A fitted model's guesses (not calculations)

Formula  Symmetry  Case  Method  Remark  Result
potassium hexaiodotellurate (K$_{2}$TeI$_{6}$)  No. 14  substitutional Ba impurity at the K site  ML-DD-RSH-CAM  further charges may be stable  trap level E$_{t}$ − E$_{v}$ (+/0) 1.98 eV
La2 Pb1 Se4  No. 227  -  ML-r²SCAN+rVV10  without LO-TO splitting  highest-frequency Γ mode without LO–TO splitting 180 cm^-1
CaRhF6  P-1  -  ML-r²SCAN+U  -  shear modulus G 17.7 GPa
La2IrAg  P21/m  -  ML-DFT-r2SCAN  -  bulk modulus B 64 GPa